Output of a DFT surrogate (not simulated directly).

crystal	symmetry	case	functional	remark	result
amorphous Lu0.8Al0.2O1.29N0.14 on 4H-SiC	-	-	ML-r²SCAN with hybrid band edges	a learned potential made the glass; this method failed a lab check	conduction band offset (Lu0.8Al0.2O1.29N0.14 relative to 4H-SiC) 0.22 eV
amorphous Nd0.6In0.4O1.5 on GaN	-	-	ML-r²SCAN with hybrid band edges	a learned potential made the glass; this method failed a lab check; 4f levels left out	conduction band offset (Nd0.6In0.4O1.5 relative to GaN) -0.08 eV
a-SiO2/(Gd,Sc)O_x/a-HfO2 (Gd:Sc = 75:25 in the interlayer)	-	-	ML-r2SCAN meta-GGA	a learned potential made the glass; this method failed a lab check; the HfO2 is largely crystalline	ΔVt -0.380 V
LaMg4Zn4NiAu4	No. 31	-	ML-r2SCAN meta-GGA	-	shear elastic modulus 26.5 GPa
Cs3RbMg4Tl8F20	No. 146	-	ML-r2SCAN meta-GGA	-	CBM effective mass 0.94 m_e
Fe in Cu at 650 K	-	-	ML-r2SCAN meta-GGA	-	free energy of grain boundary segregation -0.14 eV
Sb2S6O21	No. 2	As on the O site (As_{O})	ML-r²SCAN+rVV10 with HSE06 band edges	further charges may be stable	E(0/−) - E_VBM 2.91 eV
amorphous La49Ti32Si19 oxide	-	-	ML-r²SCAN+rVV10	a learned potential made the glass	density ρ 5.01 g/cm3
CaRhSi3 (calcium rhodium silicide)	No. 107	-	ML-r2SCAN meta-GGA	-	bare plasma frequency ω_pl 4.62 eV
La2W2O9 (lanthanum tungsten oxide)	No. 2	Nb on the W site (Nb_{W})	ML-r²SCAN with HSE06 band edges	further charges may be stable	E(0/−) - E_VBM 0.95 eV
CsMo(SO4)2(12-31) surface	No. 147	from the bulk band edges	ML-r²SCAN+U	-	VBM depth below vacuum 6.61 eV
Ag4(SO4)Se	No. 198	-	ML-HSE06 hybrid DFT	-	enthalpy of formation -0.66 eV per atom
TiPt8 on AlP(001)	-	-	ML-r²SCAN with HSE06 band edges	this method failed a lab check	n-type barrier height 0.80 eV
Cd2SeTe(110) contacted by MoPt2Si3	-	-	ML-r2SCAN meta-GGA	-	interfacial energy 0.91 J/m²
GaSb–In0.3125Ga0.6875As0.1875Sb0.8125 heterointerface on InP(001)	-	-	ML-HSE06 + spin-orbit coupling	this method failed a lab check	conduction-band offset (In0.3125Ga0.6875As0.1875Sb0.8125 minus GaSb) -0.33 eV
Ti8V39Pd16	F222	-	ML-r2SCAN meta-GGA	-	estimated bandgap energy 0.00 eV
amorphous Hf0.8Sr0.2O1.1N0.47 on GaN	-	-	ML-r²SCAN with hybrid band edges	a learned potential made the glass; this method failed a lab check	conduction band offset (Hf0.8Sr0.2O1.1N0.47 relative to GaN) 1.44 eV
tricalcium arsenate	No. 14	-	ML-r²SCAN+D4	-	enthalpy of formation -2.53 eV per atom
amorphous Co69Zr19B12	-	-	ML-r2SCAN meta-GGA	a learned potential made the glass; the modulus is about 15% above a fully relaxed glass's	E 142 GPa
amorphous SiO2/HfO2 gate stack with 3.6×10¹⁴ cations/cm² in its AgO_x dipole layer	-	-	ML-r2SCAN meta-GGA	a learned potential made the glass; this method failed a lab check; the HfO2 is largely crystalline	ΔVt -0.945 V
P-31m Ta2N(10-10) on I-42d CuAlTe2(110)	-	-	ML-r²SCAN+rVV10 with HSE06 band edges	this method failed a lab check	n-type barrier height 1.30 eV
monolayer SnSe on VS2	-	-	ML-r²SCAN+rVV10 with HSE06 band edges	this method failed a lab check	n-type barrier height 1.51 eV
Ti16CoNiO36 (titanium cobalt nickel oxide)	No. 160	-	ML-r2SCAN meta-GGA	-	enthalpy of formation -3.01 eV per atom
P213 RuGe(110) on I-42d CuInTe2(001)	-	-	ML-r²SCAN+rVV10 with HSE06 band edges	-	valence-band offset (RuGe minus CuInTe2) 0.14 eV
tantalum metal	No. 229	dilute-limit Fe incorporation	ML-r2SCAN meta-GGA	-	solution enthalpy referenced to the pure solute element 0.37 eV
SrZr2IrO8 (strontium zirconium iridium oxide)	No. 65	-	ML-r2SCAN meta-GGA	-	enthalpy of formation -2.54 eV per atom
InP–In0.5Ga0.5As0.5625Sb0.4375 heterointerface on AlSb(001)	-	-	ML-HSE06 + spin-orbit coupling	this method failed a lab check	conduction-band offset (In0.5Ga0.5As0.5625Sb0.4375 minus InP) -0.14 eV
CdTe/Hg0.375Cd0.625S0.3125Te0.6875 on CdTe(110)	-	-	ML-HSE06 + spin-orbit coupling	this method failed a lab check	conduction-band offset (Hg0.375Cd0.625S0.3125Te0.6875 minus CdTe) -0.85 eV
largely disordered AlPb on amorphous Al2O3	-	-	ML-r2SCAN meta-GGA	a learned potential made the glass	unrelaxed work of adhesion 1.02 J/m²
K2Li2PaS4	C2/m	(20-1) surface	ML-r²SCAN+rVV10	-	surface energy γ 0.45 J/m²
manganese chromate(0 2 3) surface	No. 63	from the bulk band edges	ML-HSE06 hybrid DFT	-	VBM depth below vacuum 7.24 eV
GeS4	No. 1	As on the S site (As_{S})	ML-HSE06 hybrid DFT	further charges may be stable	E(0/−) - E_VBM 1.64 eV